Neural-network predictions for materials that may not exist (not simulated directly).

ML-RPBE predicts that the (0001) face of Au3 Os2 Zn2 in P3m1, #156 has a RPBE-calculated hydrogen adsorption energy ΔE_H* of 0.28 eV. an ML model of the study of adsorption in HSE06+D4 (starting from r²SCAN's structures) gives the (110) face of Al1 Fe1 Mn1 O4 in Imma, #74 an adsorption energy E<sub>ads</sub> of OH calculated using HSE06 with the D4 dispersion correction of 0.07 eV. ML-r²SCAN predicts that the (100) face of Al6 Ge5 Zr5 in Amm2, #38 has a r2SCAN-calculated fluorine adsorption energy ΔE_F of -1.93 eV. ML-RPBE gives the (101) face of Ag3 Ni10 Sc10 Zn2 in P4/mmm, #123 a RPBE-calculated carbon adsorption energy ΔE_C* of 1.54 eV. ML-RPBE predicts that the (001) face of Sc1 Te5 in P-1, #2 has a RPBE-calculated hydrogen adsorption energy ΔE_H* of 0.65 eV. ML-RPBE gives the (0001) face of As1 Ni2 Te2 in P6<sub>3</sub>/mmc, #194 a RPBE-calculated sulfur adsorption energy ΔE_S* of 1.34 eV. ML-r²SCAN predicts that the (100) surface of Ti2N in I41/amd has a r2SCAN-calculated oxygen adsorption energy ΔE_O of -3.40 eV. ML-BEEF-vdW, on RPBE's structures predicts that the (20-27) face of Ga1 Pd1 S2 in P6<sub>3</sub>/mmc, #194 has a ΔE_COOH* (BEEF-vdW) of -0.38 eV. ML-r²SCAN predicts that the (001) face of Fr1 K1 N4 in I4<sub>1</sub>/amd, #141 has a r2SCAN-calculated fluorine adsorption energy ΔE_F of -1.02 eV. ML-RPBE predicts that the (10-10) face of La1 Mg1 Pd1 in P-62m, #189 has a RPBE adsorption energy of CH<sub>3</sub> of 0.38 eV. ML-RPBE predicts that the (111) face of Ca2 O18 Pb3 Sr1 Zr6 in Fm-3m, #225 has a RPBE adsorption energy of CO of -0.55 eV. ML-r²SCAN gives the (11-1) face of Ca1 Cu1 Li3 Te3 in P2<sub>1</sub>/m, #11 a r2SCAN-calculated hydrogen adsorption energy ΔE_H of 1.24 eV.